compound  space group  system  functional  remark  conduction band minimum below the vacuum level [eV]
Ca₃Al₂As₄  C2/c, monoclinic  (101) slab, from the bulk band edges  ML-HSE06  -  2.34
calcium sulfate  Cmcm, orthorhombic  (100) slab, from the bulk band edges  ML-r²SCAN  -  1.14
Sr₂CoGe₂O₇  P4̄2₁m, tetragonal  (100) slab, from the bulk band edges  ML-HSE06  -  2.77
Cu₂CaUO₆  P2₁/c, monoclinic  (010) slab, from the bulk band edges  ML-HSE06  -  4.13
AgInTeS  I2₁2₁2₁, orthorhombic  (101) slab, from the bulk band edges  ML-r2SCAN+rVV10  -  4.96
parawollastonite-type cadmium metasilicate  -  (102̄) slab, from the bulk band edges  ML-r²SCAN  -  3.84
Cu2ZnCS4  I-42m  (001) surface, from the bulk band edges  ML-r²SCAN  -  3.32
AgMg₂GaO₄  Pc, monoclinic  (110) slab, from the bulk band edges  ML-r²SCAN  -  4.20
Sr2HfTi5O11  C2/m  (001) surface, from the bulk band edges  ML-r2SCAN+U  -  1.67
K₃AcAlAs₃  P1̄, triclinic  (121̄) slab, from the bulk band edges  ML-HSE06  -  1.33
LuAsS₄  P2₁/c, monoclinic  (011) slab, from the bulk band edges  ML-r2SCAN+rVV10  -  4.72
K2GeO3  Cmc21  (110) surface, from the bulk band edges  ML-HSE06  -  -0.11
BaCuCrF₇  C2, monoclinic  (110) slab, from the bulk band edges  ML-r2SCAN+U  -  4.92
Cu₃TaTe₃S  R3m, rhombohedral  (011̄8) slab, from the bulk band edges  ML-HSE06  -  3.11
SrBiO₂F  P2₁/m, monoclinic  (101̄) slab, from the bulk band edges  ML-r²SCAN  -  1.87
NaDyBaWO₆  P2₁, monoclinic  (101̄) slab, from the bulk band edges  ML-r2SCAN+U  4f levels left out  2.62
Rh₂AlTiF₈  P1̄, triclinic  (1̄11) slab, from the bulk band edges  ML-r2SCAN+U+rVV10  -  5.19
barium aluminate  P2₁/c, monoclinic  (010) slab, from the bulk band edges  ML-r²SCAN  -  1.28
Ba₂Co₂O₅  Cc, monoclinic  (111) slab, from the bulk band edges  ML-r²SCAN  -  3.21
CdI2-type cobalt(II) bromide  -  (101̄0) slab, from the bulk band edges  ML-r2SCAN+U+rVV10  -  4.69
calcium selenide  Fm3̄m, cubic  (311) slab, from the bulk band edges  ML-r2SCAN+rVV10  -  2.44
K₂ReOF₅  Pnma, orthorhombic  (100) slab, from the bulk band edges  ML-r2SCAN+rVV10  -  3.01
B₁₂H₆KN₄O₂S  P2₁/m, monoclinic  (001) slab, from the bulk band edges  ML-r2SCAN+rVV10  -  1.89
AgAlMnGeS₄  I4̄, tetragonal  (112) slab, from the bulk band edges  ML-r²SCAN  -  4.21